Estimates for ideal, clean interfaces

At the estimated r2SCAN+rVV10 level, the Ac(111)/PtSi(100) interface shows a work per unit area to separate the interface into two free surfaces of 3.1 J/m².

According to estimated r2SCAN+rVV10, the Pt3Ge(101)/BaSiO3(001) interface (remark: this method failed a lab check: work of separation) has a work per unit area to separate the interface into two free surfaces of 1.2 J/m².

At the estimated r2SCAN+rVV10 level, Fm-3m La(100) on Pnma NiGe(011) shows a work per unit area to separate the interface into two free surfaces of 2.9 J/m².

According to estimated r2SCAN+rVV10, Au(001)/Ta2O5(111) (B-type pentoxide structure) (remark: this method failed a lab check: a work of adhesion's change between two substrates) has a reversible work per unit area to separate the interface into two free surfaces of 0.6 J/m².

At the estimated r2SCAN+rVV10 level, the Mo3B2(100)/LuNiSb(110) interface (remark: this method failed a lab check: work of separation) shows a work per unit area to separate the interface into two free surfaces of 3.4 J/m².

According to estimated r2SCAN+rVV10, Pm-3m BaMoO3(110) on R3m NiS(02-21) has a work per unit area to separate the interface into two free surfaces of 1.3 J/m².

At the estimated r2SCAN+rVV10 level, the Th(100)/NaCl(100) interface (remark: this method failed a lab check: work of separation) shows a work per unit area to separate the interface into two free surfaces of 0.3 J/m².

According to estimated r2SCAN+rVV10, Pm-3n Nb3Au(100) on I-42m Cu2CdGeSe4(001) (remark: this method failed a lab check: work of separation) has a work per unit area to separate the interface into two free surfaces of 2.4 J/m².

At the estimated r2SCAN+rVV10 level, P3121 GeO2(10-10) on Pmc21 InGaN2(010) [wurtzite (10-10)] shows a work per unit area to separate the interface into two free surfaces of 2.6 J/m².

At the estimated r2SCAN+rVV10 level, Fd-3m LaMg2(111) on P213 CoSi(100) shows a work per unit area to separate the interface into two free surfaces of 2.9 J/m².

At the estimated r2SCAN+rVV10 level, the Bi(01-12)/HfS3(001) interface (remark: this method failed a lab check: work of separation) shows a work per unit area to separate the interface into two free surfaces of 0.3 J/m².

According to estimated r2SCAN+rVV10, the PdTe2(0001)/Ni3Si(100) interface has a work per unit area to separate the interface into two free surfaces of 2.8 J/m².

At the estimated r2SCAN+rVV10 level, Pnma IrSi(101) on P213 CoSi(110) shows a work per unit area to separate the interface into two free surfaces of 3.3 J/m².

According to estimated r2SCAN+rVV10, Pm-3n Nb3Pt(111) on R-3m GeSb2Te4(0001) (remark: this method failed a lab check: work of separation) has a work per unit area to separate the interface into two free surfaces of 2.8 J/m².

At the estimated r2SCAN+rVV10 level, the YPt3(110)/WC(10-10) interface shows a work per unit area to separate the interface into two free surfaces of 4.2 J/m².

According to estimated r2SCAN+rVV10, Cmcm TiSi2(001) on I4/mcm Mo2B(101) has a work per unit area to separate the interface into two free surfaces of 4 J/m².

According to estimated r2SCAN+rVV10, the KZnF3(100)/InP(110) interface has a work per unit area to separate the interface into two free surfaces of 0.7 J/m².

According to estimated r2SCAN+rVV10, the Ni3Sn4(001)/SrS2(001) interface (remark: this method failed a lab check: work of separation) has a work per unit area to separate the interface into two free surfaces of 1.6 J/m².

At the estimated r2SCAN+rVV10 level, the Nb3B2(100)/Pr2O2Te(101) interface (remark: this method failed a lab check: work of separation) shows a work per unit area to separate the interface into two free surfaces of 1.7 J/m².

At the estimated r2SCAN+rVV10 level, the Ni3Si(110)/Hf2Ge(112) interface shows a work per unit area to separate the interface into two free surfaces of 4.4 J/m².

According to estimated r2SCAN+rVV10, Aea2 Si2CN4(100) on F-43m TaRuSb(110) has a work per unit area to separate the interface into two free surfaces of 1.7 J/m².

According to estimated r2SCAN+rVV10, Ir(111)/Mo-terminated Mo3Si(110) (A15 structure) (remark: this method has passed no lab check, and failed one on pairs that react) has a reversible work per unit area to separate the interface into two free surfaces of 5.2 J/m².

At the estimated r2SCAN+rVV10 level, the Ir2P(100)/cubic C(100) interface (remark: this method failed a lab check: work of separation) shows a work per unit area to separate the interface into two free surfaces of 6.6 J/m².

At the estimated r2SCAN+rVV10 level, the GaAs(110)/Bi2O2Te(103) interface shows a work per unit area to separate the interface into two free surfaces of 0.7 J/m².

According to estimated r2SCAN+rVV10, the V3B2(110)/Zr(0001) interface has a work per unit area to separate the interface into two free surfaces of 5 J/m².

According to estimated r2SCAN+rVV10, Fm-3m Pt(111) on P-62m Pt2Ge(11-21) has a work per unit area to separate the interface into two free surfaces of 3.5 J/m².

At the estimated r2SCAN+rVV10 level, the MnAl(001)/NiSi2(111) interface shows a work per unit area to separate the interface into two free surfaces of 3.3 J/m².

According to estimated r2SCAN+rVV10, P63/mmc Pm(0001) on Cmcm Ca3VN3(010) (remark: this method failed a lab check: work of separation) has a work per unit area to separate the interface into two free surfaces of 1.4 J/m².

According to estimated r2SCAN+rVV10, CuAu(101)/V-terminated VB2(0001) (aluminium diboride structure) (remark: this method has passed no lab check, and failed one on pairs that react) has a reversible work per unit area to separate the interface into two free surfaces of 4 J/m².

According to estimated r2SCAN+rVV10, Al(111)/Ni2B(101) (CuAl2 structure) (remark: this method has passed no lab check, and failed one on pairs that react) has a reversible work per unit area to separate the interface into two free surfaces of 4.1 J/m².

According to estimated r2SCAN+rVV10, the hexagonal Co(10-10)/ZrPtGe(100) interface has a work per unit area to separate the interface into two free surfaces of 4 J/m².

According to estimated r2SCAN+rVV10, the V8N(100)/YNiSb(100) interface (remark: this method failed a lab check: work of separation) has a work per unit area to separate the interface into two free surfaces of 3 J/m².